Machine-learning estimates, not calculations

| Formula | Theory | Remark | Ideal work of separation (W_sep) [J/m2] |
|---|---|---|---|
| orthorhombic SiS₂(100) on a palmierite-type Sr₃V₂O₈(0001) substrate | estimated r2SCAN+rVV10 | - | 0.2 |
| I4/mmm WSi2(101) on I-42m Ag2BaGeS4(110) | estimated r2SCAN+rVV10 | this method failed a lab check: work of separation | 1.23 |
| L12 NbIr₃(100) on a hexagonal TlInS₂(101̄0) substrate | estimated r2SCAN+rVV10 | this method failed a lab check: work of separation | 2.33 |
| R-3m Bi4Se3(0001) on F-43m InP(111)B | estimated r2SCAN+rVV10 | this method failed a lab check: work of separation | 0.44 |
| R-3c Ni3C(01-12) on P-3m1 TiTe2(0001) | estimated r2SCAN+rVV10 | - | 1.77 |
| tetragonal WSi₂(001) on a cubic HfRu(110) substrate | estimated r2SCAN+rVV10 | - | 4.43 |
| monoclinic Pt₃Si(110) on a cubic Na₂Se(110) substrate | estimated r2SCAN+rVV10 | this method failed a lab check: work of separation | 1.17 |
| Fm-3m ScS(100) on I4/mmm Y2BiO2(103) | estimated r2SCAN+rVV10 | - | 1.04 |
| bcc W(110) on a hexagonal Ho(101̄0) substrate | estimated r2SCAN+rVV10 | - | 3.56 |
| hexagonal AlN(101̄0) on a zircon-type TbAsO₄(110) substrate | estimated r2SCAN+rVV10 | - | 1.87 |
| rutile RuO₂(100) on a rutile IrO₂(101) substrate | estimated r2SCAN+rVV10 | - | 3.07 |
| P-31c Ti3O(10-10) on Fm-3m InTe(100) | estimated r2SCAN+rVV10 | - | 2.09 |